Machine-learning estimates, not calculations

- baddeleyite (ZrO2), Ca on Zr's site next to a vacancy of Zr: ML-HSE06 binding energy for all-neutral constituents 1.23 eV
- HfSiO4 (I41/amd), Mo_Hf-Te_O pair: ML-HSE06 pair binding energy for a Fermi level at the valence band's top -1.99 eV
- CaF2 (Fm-3m), Hf substituting Ca and migrating via a Ca vacancy, q = 0, fluorite-type: ML-r2SCAN energy barrier for diffusion (excluding formation) 2.93 eV
- zinc-blende ZnSe, Au_i(+1): ML-estimated r2SCAN migration barrier 0.46 eV
- cuprite Cu2O, substitutional silicon on the copper sublattice beside an In_Cu substitution: ML-estimated HSE06 binding energy (positive if they attract) (between neutral defects) 0.3 eV
- hexagonal GeO2, nearest-neighbour configuration of the Ca_Ge substitutional defect and C on the Ge sublattice: surrogate HSE06 (remark: shallow levels aren't counted) location of ε(+1/0) above the valence band edge 1.13 eV
- low quartz (SiO2), single Al atom replacing Si paired with the H_i defect at nearest-neighbour distance: ML-estimated HSE06 (remark: shallow levels aren't counted) transition level above valence band (0/-2) 6.41 eV
- monoclinic HfO2 (P21/c), P_Hf-P_O complex: ML-HSE06 binding energy (positive if they attract) (P_Hf(-3) + P_O(-1) → P_Hf–P_O(-4)) 0.53 eV
- 2H-WSe2 (P63/mmc), Co interstitial with one Zn atom in place of a host W atom as its nearest neighbour: surrogate HSE06 energy gain upon Zn_W(0) + Co_i(+1) → Zn_W–Co_i(+1) 0.49 eV
- wurtzite AlN (P63mc), Re on Al's site next to interstitial H: estimated HSE06 (remark: shallow levels aren't counted) E(+1/0) − E_VBM 2.98 eV
- wurtzite ZnO (P63mc), V_O-Li_i pair: ML-predicted HSE06 energy gain upon v_O(+2) + Li_i(+1) → v_O–Li_i(+3) -0.88 eV
- ceria (CeO2) (Fm-3m), N_O-Cr_i pair: ML-HSE06 binding energy evaluated at mid-gap 1.27 eV
- beta-Ga2O3 (C2/m), complex of Al substituting for Ga and Cd on the Ga site: surrogate HSE06 (remark: shallow levels aren't counted) transition level above valence band (+1/0) 0.58 eV
- diamond cubic Si (Fd-3m), Pd at a Si site next to Pd in place of one Si atom: estimated HSE06 binding energy (positive if they attract) (Fermi level at mid-gap) 1.27 eV
- cubic In2O3, complex of a N_O substitution and interstitial chlorine: ML-estimated HSE06 binding energy for all-neutral constituents 1.64 eV
- alpha-Al2O3 (R-3c), F on O's site next to Sr on Al's site: estimated HSE06 defect-pair binding energy for F_O(+1) + Sr_Al(-1) → F_O–Sr_Al(0) 1.1 eV